Properties predicted by machine learning for known or invented materials:

* Cu₂Ni₂Si₄Zr (Pmn2₁): ML-r²SCAN imaginary dielectric function ε2 (interband only) at 0.75 eV 37.0
* WB (P4/nmm): ML-r²SCAN imaginary dielectric function ε2 (interband only) at 0.75 eV 42.4
* SnFeIr (Imma): ML-r²SCAN imaginary dielectric function ε2 (interband only) at 0.75 eV 39.4
* Ni-Pt-Ag compound Ni₂Pt₃Ag (P4/mmm): ML-r²SCAN imaginary dielectric function ε2 (interband only) at 0.75 eV 56
* Li₁₇Zr₉N₁₈ (lithium zirconium nitride) (P3m1): ML-r²SCAN imaginary dielectric function ε2 (interband only) at 0.75 eV 1.35
* Hf2N (Pnma): ML-r²SCAN imaginary dielectric function ε2 (interband only) at 0.75 eV 26.0
* LaIn₄Ge₁₂ (lanthanum indium germanide) (Im3̄): ML-r²SCAN imaginary dielectric function ε2 (interband only) at 0.75 eV 47.8
* N₄STi₈ (C2/m): ML-r²SCAN imaginary dielectric function ε2 (interband only) at 0.75 eV 47.7
* Al₇Ga₁₂LaMg₉PdSn (P2₁/m): ML-r²SCAN imaginary dielectric function ε2 (interband only) at 0.75 eV 109
* CaPtSbGe2 (I-4m2): ML-r²SCAN imaginary dielectric function ε2 (interband only) at 0.75 eV 35.4
* Mg₂Sr₅GaB₂ (magnesium strontium gallium boride) (P4/mbm): ML-r²SCAN imaginary dielectric function ε2 (interband only) at 0.75 eV 36.7
* Sr-Ca-Mg-Rh compound Sr₂CaMgRh (P4/mmm): ML-r²SCAN imaginary dielectric function ε2 (interband only) at 0.75 eV 31.9
* Mg-Zr-Pt-Mn compound MgZrPtMn (F4̄3m): ML-r²SCAN imaginary dielectric function ε2 (interband only) at 0.75 eV 50.3
* CaLa4Nb5 (P4/mmm): ML-r²SCAN imaginary dielectric function ε2 (interband only) at 0.75 eV 62
* AuC₃La₄Rh₃Ru (P4/mmm): ML-r²SCAN imaginary dielectric function ε2 (interband only) at 0.75 eV 28.3
* La₃Zr₂Sb₆ (lanthanum zirconium antimonide) (I4/mmm): ML-r²SCAN imaginary dielectric function ε2 (interband only) at 0.75 eV 19.1